Estimated by a model fitted to DFT

With ML-r2SCAN+rVV10, we obtain for Fm-3m TiC(100) on Cmcm Hf3AlN(010) a separation work of 3.74 J/m2. With ML-r2SCAN+rVV10, we obtain for P63/mcm Nb5N6(10-10) on P4/nmm InBi(001) a separation work of 1.6 J/m2. With ML-r2SCAN+rVV10, we obtain for an orthorhombic Ni₂Si(100)/cubic Sc₄C₃(100) stack (remark: this method failed a lab check: work of separation) a separation work of 3.87 J/m2. With ML-r2SCAN+rVV10, we obtain for Cmcm BaPd(010) on P63/mmc Ti2GaN(10-11) a separation work of 1.33 J/m2. Calculations on a hexagonal MoS₂(0001)/trigonal GaPO₄(101̄0) stack with ML-r2SCAN+rVV10 yield a separation work of 0.21 J/m2. Calculations on Sb(0001)/TaB(111) (CrB structure) with ML-r2SCAN+rVV10 (remark: this method has passed no lab check, and failed one on pairs that react) yield an ideal work of separation (W_sep) of 1.48 J/m2. With ML-r2SCAN+rVV10, we obtain for a W(110) [Im3̄m]/tetragonal CrO₂(101) stack a separation work of 3.53 J/m2. Calculations on La(001)/TiAl-terminated Ti₃AlC(111) (antiperovskite structure) with ML-r2SCAN+rVV10 (remark: this method has passed no lab check, and failed one on pairs that react) yield an ideal work of separation (W_sep) of 2.53 J/m2. With ML-r2SCAN+rVV10, we obtain for a cubic Mo₃Al₂C(110)/cubic SrTiO₃(110) stack (remark: this method failed a lab check: work of separation) a separation work of 1.86 J/m2. With ML-r2SCAN+rVV10, we obtain for I4/mmm Pt2Si(100) on I-42d AgAlS2(101) (remark: this method failed a lab check: work of separation) a separation work of 1.31 J/m2. Calculations on Pbcn Mo2C(010) on Pnma PbBr2(001) with ML-r2SCAN+rVV10 (remark: this method failed a lab check: work of separation) yield a separation work of 1.31 J/m2. Calculations on Fm-3m Th(111) on Cmm2 V2MoO8(010) with ML-r2SCAN+rVV10 (remark: this method failed a lab check: work of separation) yield a separation work of 4.2 J/m2. With ML-r2SCAN+rVV10, we obtain for a cubic BN(110)/orthorhombic RuSb₂(110) stack a separation work of 0.55 J/m2. Calculations on a cubic Ta(111)/tetragonal TiAlN₂(001) [rock salt (100)] stack with ML-r2SCAN+rVV10 yield a separation work of 3.1 J/m2. Calculations on a tetragonal MnPd(110)/monoclinic Cu₂GeSe₃(010) stack with ML-r2SCAN+rVV10 (remark: this method failed a lab check: work of separation) yield a separation work of 1.81 J/m2. With ML-r2SCAN+rVV10, we obtain for P63/mmc Tl(10-10) on Pnma MoO3(100) (remark: this method failed a lab check: work of separation) a separation work of 0.73 J/m2. Calculations on P63/mcm Hf5Al3N(0001) on P63/mmc AlTi4N3(0001) with ML-r2SCAN+rVV10 yield a separation work of 4.45 J/m2. With ML-r2SCAN+rVV10, we obtain for a trigonal PtSe₂(0001)/tetragonal WB(112) stack a separation work of 1.15 J/m2. Calculations on P21/c MoO2(010) on Fm-3m LaSb(100) with ML-r2SCAN+rVV10 yield a separation work of 1.24 J/m2. With ML-r2SCAN+rVV10, we obtain for an orthorhombic ScGe₂(021)/hexagonal YB₂(101̄0) stack a separation work of 3.34 J/m2. With ML-r2SCAN+rVV10, we obtain for Fm-3m Rh(111) on Pnma SrCaSn(100) (remark: this method failed a lab check: work of separation) a separation work of 2.01 J/m2. With ML-r2SCAN+rVV10, we obtain for a hexagonal V₂AlC(0001)/hexagonal Y₅Ge₃(0001) stack a separation work of 3.35 J/m2. Calculations on a tetragonal MoO₂(100)/rhombohedral CaCN₂(011̄2) stack with ML-r2SCAN+rVV10 (remark: this method failed a lab check: work of separation) yield a separation work of 0.49 J/m2. Calculations on an orthorhombic Ir₃Si₄(100)/cubic Nb₃Au(100) stack with ML-r2SCAN+rVV10 yield a separation work of 4.23 J/m2. With ML-r2SCAN+rVV10, we obtain for a hexagonal Ru(0001)/cubic V(100) stack a separation work of 5.25 J/m2. With ML-r2SCAN+rVV10, we obtain for a cubic Cu(111)/hexagonal YSi₂(101̄1) stack a separation work of 2.35 J/m2. Calculations on a tetragonal NbRu(110)/cubic SmRh(100) stack with ML-r2SCAN+rVV10 yield a separation work of 4.51 J/m2. With ML-r2SCAN+rVV10, we obtain for a hexagonal Os(0001)/monoclinic Ga₄GeO₈(201̄) stack (remark: this method failed a lab check: work of separation) a separation work of 0.9 J/m2. Calculations on Fm-3m Li3Sb(100) on Fm-3m Mg2Sn(110) with ML-r2SCAN+rVV10 yield a separation work of 1.09 J/m2. Calculations on a hexagonal Ta₂AlC(0001)/tetragonal Hf₂Ge(211) stack with ML-r2SCAN+rVV10 yield a separation work of 4.61 J/m2. With ML-r2SCAN+rVV10, we obtain for Im-3m Fe(110) on C2/m Y2Si2O7(010) (remark: this method failed a lab check: work of separation) a separation work of 0.81 J/m2. With ML-r2SCAN+rVV10, we obtain for Cr(110) on MoO2(100) (tugarinovite structure) (remark: this method has passed no lab check, and failed one on pairs that react) an ideal work of separation (W_sep) of 2.84 J/m2.